Q: What does ML-r2SCAN with HSE06 band edges give for substitutional Zr on the Sc site (Zr_{Sc}) in Sc₂O₃ [Ia3̄] (at the allowed chemical potentials that minimize its formation energy) (remark: further charges may be stable)?
A: The defect formation energy at mid-gap is -1.50 eV.

Q: What does ML-hybrid DFT (HSE06) give for non-crystalline silicon-arsenic-antimony-tellurium-selenium (26 at.% Si, 6 at.% As, 9 at.% Sb, 34 at.% Te and 25 at.% Se) (remark: a learned potential made the glass)?
A: The estimated band gap (tail states excluded) is 1.96 eV.

Task: estimate the ML-r2SCAN+rVV10 with HSE06 band edges result for hexagonal GaN (0001)B deposited on Bi₂Te₃ (0001).
Answer: band offset VBM(GaN) − VBM(Bi₂Te₃) -0.64 eV

Task: estimate the ML-DFT (r2SCAN) result for Ca₄Co₄Sc₃ [I4̄3m].
Answer: ħω_p 1.55 eV

Q: What does ML-r2SCAN with HSE06's shift give for non-crystalline Si-Ta-Al-O (cation ratio Si:Ta:Al = 47:36:17) (remark: a learned potential made the glass; this method failed a lab check)?
A: The estimated Tauc-plot optical bandgap is 5.09 eV.

Q: What does ML-r2SCAN+rVV10 with HSE06 band edges give for single-layer phosphorene contacted by RuO₂ (110) (remark: this method failed a lab check)?
A: The electron barrier height is 0.35 eV.

Q: What does ML-r2SCAN+rVV10 with HSE06 band edges give for RbLuO₂ (0001) deposited on orthorhombic CsPbBr₃ (010)?
A: The band offset VBM(RbLuO₂) − VBM(CsPbBr₃) is 1.55 eV.

Q: What does ML-DFT (r2SCAN) give for the Zr₂Cu/InAlP₂ (110) metal-semiconductor junction?
A: The interface energy per unit area is -1.05 J/m2.

Task: estimate the ML-DFT (r2SCAN) result for Sr₂SiSnGe [P2/m].
Answer: bulk modulus B0 39.8 GPa

Q: What does ML-r2SCAN+rVV10 give for C₁₀H₄O₂Se₂ [P1̄]?
A: The CBM effective mass is 2.9 m_e.

Q: What does ML-DFT (r2SCAN) give for MoVGe₄ [C2/m]?
A: The ħω_p is 3.68 eV.

Q: What does ML-HSE06 with spin–orbit coupling give for the InAs/Zn₀.₁₈₇₅Mg₀.₈₁₂₅Se₀.₅Te₀.₅ heterojunction on a (001) Hg₀.₂₅Mg₀.₇₅Se substrate (remark: this method failed a lab check)?
A: The band offset CBM(Zn₀.₁₈₇₅Mg₀.₈₁₂₅Se₀.₅Te₀.₅) − CBM(InAs) is 1.37 eV.

Q: What does ML-DFT (r2SCAN) give for the Ti₃Ga/AlGaN₂ (101̄0) metal-semiconductor junction?
A: The interface energy per unit area is -0.76 J/m2.

Task: estimate the ML-DFT (r2SCAN) result for Zr2MnHf [Immm].
Answer: G 52 GPa

Task: estimate the ML-r2SCAN+rVV10 result for non-crystalline Si-Ba-P-O (cation ratio Si:Ba:P = 69:17:14) (remark: a learned potential made the glass).
Answer: material density 2.92 g/cm³

Q: What does ML-r2SCAN+rVV10 give for paired W-on-Li and Li-on-W antisites in W₃LiSi₆ [P4/nmm] (charge: 0)?
A: The antisite pair formation energy (nearby sites) is 2.81 eV.

Task: estimate the ML-r2SCAN+rVV10 result for ordered RbBa₀.₅Sr₀.₅TaS₄ [P2₁/m].
Answer: estimated energy gap 2.68 eV

Task: estimate the ML-hybrid DFT (HSE06) result for amorphous As58Se26Te16 (remark: a learned potential made the glass).
Answer: estimated band gap (tail states excluded) 1.72 eV

Task: estimate the ML-DFT (r2SCAN) result for a neutral Be vacancy defect (Vac_{Be}) in Be₂Ta₅As [I4/mcm] (in the beryllium-rich limit).
Answer: formation energy E_f 2.33 eV

Task: estimate the ML-DFT (r2SCAN) result for Bi₂PdPr [P4/nmm] (remark: 4f levels left out).
Answer: estimated energy gap 0.00 eV

Task: estimate the ML-r2SCAN with HSE06's shift result for amorphous Pb54Co21La17Te8 oxide (remark: a learned potential made the glass; this method failed a lab check).
Answer: estimated Tauc-plot optical bandgap 2.82 eV

Q: What does ML-r2SCAN with HSE06 band edges give for a H self-interstitial (Hᵢ) in MgWO₄·H₂O [Pnma] (at the allowed chemical potentials that minimize its formation energy) (remark: further charges may be stable)?
A: The defect formation energy at mid-gap is 0.73 eV.

Task: estimate the ML model of the study of adsorption in HSE06+D4 (starting from r2SCAN's structures) result for the ordered ZnGeAs₀.₅P₁.₅(122) surface [Pmm2].
Answer: O* adsorption energy ΔE_ads (hybrid DFT, HSE06+D4) 0.40 eV

Q: What does ML-r2SCAN+U and HSE06 give for Fe₂Cr₃Mn₃F₂₇ [Pca2₁]?
A: The optical dielectric constant is 2.64.